amorphous Ge–Te–Se (16 at.% Ge, 60 at.% Te and 24 at.% Se); an ML model of a learned potential; ρ: 5.08 g/cm^3
amorphous Al0.7Ta0.2Si0.1Ox; an ML model of a learned potential; ρ: 4.12 g/cm^3
amorphous Ge42Al22Se36; an ML model of a learned potential; ρ: 4.28 g/cm^3
amorphous Si0.43La0.36Sr0.21Ox; an ML model of a learned potential; ρ: 4.46 g/cm^3
amorphous Si-Ta-O-N (cation ratio Si:Ta = 90:10, N/(N+O) = 0.27); an ML model of a learned potential; ρ: 3.09 g/cm^3
amorphous Ge–As–Se (29 at.% Ge, 19 at.% As and 52 at.% Se); an ML model of a learned potential; ρ: 4.33 g/cm^3
amorphous Ge–As–Te (16 at.% Ge, 5 at.% As and 79 at.% Te); an ML model of a learned potential; ρ: 5.42 g/cm^3
amorphous Ga–Se–S (31 at.% Ga, 51 at.% Se and 18 at.% S); an ML model of a learned potential; ρ: 4.13 g/cm^3